Approximate values from a learned model for materials that may not exist (not first-principles results):

Task: estimate the ML-r2SCAN+rVV10 with HSE06 band edges result for Pt3Sn(111) on MgAl2O4(001) (spinel structure).
Answer: electron barrier 3.86 eV

Task: estimate the ML-r²SCAN result for PdNa<sub>2</sub>O<sub>3</sub> (#70) (at 300 K).
Answer: isotopically pure lattice thermal conductivity 12.0 W/(m K)

Q: What does ML-HSE give for cadmium orthosilicate (#139)?
A: The electronic permittivity is 4.10.

Q: What does ML-r2SCAN+rVV10 give for the ML MoTe<sub>2</sub>/Sb(01-12) interface?
A: The unrelaxed work of separation is 0.37 J/m².

Q: What does ML-r²SCAN give for BiVRb (#44)?
A: The mean lattice thermal conductivity with one isotope of each element at 300 K by the Boltzmann equation in r2SCAN is 1.42 W/(m K).

Q: What does ML-r²SCAN give for SrCa3Ni (Pmn21)?
A: The predicted band gap is 0.00 eV.

Q: What does ML-r²SCAN give for Pd<sub>3</sub>Co<sub>7</sub> (#12)?
A: The predicted band gap is 0.00 eV.

Task: estimate the ML-r2SCAN with HSE06 band edges result for O on Se's site in Sr2Bi2Se6 (P21/c) (in the growth that favours it most) (remark: further charges may be stable).
Answer: formation energy with Fermi level in mid gap 1.13 eV

Task: estimate the ML-r2SCAN+rVV10 result for AuRb<sub>4</sub>Br<sub>3</sub> (#194).
Answer: electron effective mass 0.79 m_e

Task: estimate the ML-r2SCAN+rVV10 result for Al3SbTe2Se (Pca21) (remark: without LO-TO splitting).
Answer: highest zone-center phonon 385 cm-1

Task: estimate the ML-r²SCAN result for a neutral scandium-site vacancy in InRh<sub>4</sub>MgSc<sub>2</sub> (#166) (Sc-rich).
Answer: formation energy 4.36 eV

Task: estimate the ML-r2SCAN+rVV10 result for cadmium telluride (#216).
Answer: static dielectric constant 10.4

Q: What does ML-GW (G0W0@r2SCAN) give for triclinic Ho(SO₄)(OH) (No. 2) (remark: 4f levels left out)?
A: The predicted band gap is 9.38 eV.

Q: What does ML-r2SCAN+rVV10 give for Pm-3m MgPd(110) on Im-3m Fe(100) (remark: this method failed a lab check)?
A: The work of separation is 2.58 J/m².

Q: What does ML-r2SCAN+rVV10 with HSE06 band edges give for a bromine-on-oxygen antisite in lanthanum oxybromide (#129) (in the growth that favours it most) (remark: further charges may be stable)?
A: The formation energy with Fermi level in mid gap is 1.14 eV.

Task: estimate the ML-r2SCAN with HSE06 band edges result for a radium interstitial in HoRa<sub>2</sub>SbO<sub>6</sub> (#225) (remark: further charges may be stable; 4f levels left out).
Answer: transition level above valence band (+1/0) 4.22 eV

Q: What does an ML model of a dielectric-dependent hybrid with spin–orbit coupling give for the β-In<sub>0.25</sub>Ga<sub>1.75</sub>O<sub>3</sub>/β-Al<sub>0.25</sub>In<sub>0.5</sub>Ga<sub>1.25</sub>O<sub>3</sub> heterojunction on a (001) β-Ga<sub>2</sub>O<sub>3</sub> substrate (remark: this method failed a lab check)?
A: The hole barrier from the first layer into the second is -0.18 eV.

Task: estimate the ML-r2SCAN+rVV10 result for the ZnMg<sub>2</sub>TeS<sub>2</sub>(111) surface (#36).
Answer: surface energy 0.60 J/m2

Task: estimate the ML-r2SCAN+rVV10 result for amorphous LaSiKO<sub>x</sub>N<sub>y</sub> (La:Si:K = 47:40:13, O:N = 73:27) (remark: a learned potential made the glass).
Answer: Young's modulus 78 GPa

Q: What does ML-r2SCAN+rVV10 with HSE06 band edges give for the ML PdS<sub>2</sub>/ZrTe<sub>2</sub> interface (remark: this method failed a lab check)?
A: The electron barrier is 0.99 eV.

Task: estimate the ML-r²SCAN result for Li2SrSn2Te4 (R-3m).
Answer: mean linear thermal expansion at 300 K 22.2 ppm/K

Q: What does ML-r2SCAN with HSE06 band edges give for ZrRuSi on 4H-SiC(0001) (remark: this method failed a lab check)?
A: The electron barrier is 1.21 eV.

Q: What does ML-r2SCAN+rVV10 give for the ML MoSSe (S side down)/Fe(110) interface?
A: The unrelaxed work of separation is 1.65 J/m².

Q: What does ML-r2SCAN+rVV10 give for amorphous Pb<sub>53</sub>S<sub>11</sub>Sn<sub>14</sub>Te<sub>22</sub> (remark: a learned potential made the glass)?
A: The formation energy is -0.19 eV/atom.